Estimates, from a fitted model

For each compound: ML-estimated shear modulus [GPa]; ML-estimated compression modulus [GPa]; ML-estimated melting point [kelvins]; ML-estimated highest zone-center phonon frequency [cm⁻¹]; ML-estimated average atomic volume [Å³]
Ti2AlC0.13N0.87, 118, 170, 2314, 616, 13.0
Fe2 O7 Sm2 Sr1, 74, 159, 1968, 662, 12.6
C2 Mg1 Mo5, 104, 238, 2136, 656, 13.1
Ba0.92Ni4Sb5.64Ge6.36, 49.7, 93, 1072, 246, 21
Cd0.51Cu0.49Zr2O5, 61, 156, 2013, 753, 12.2
Os0.75Ru0.25 [Fm-3m], 259, 380, 2947, 221, 13.9
Ta0.056Al0.88Rh3.04Nb0.024, 96, 227, 1852, 303, 13.8
Eu0.9Pb0.1O, 51, 101, 2095, 317, 17.2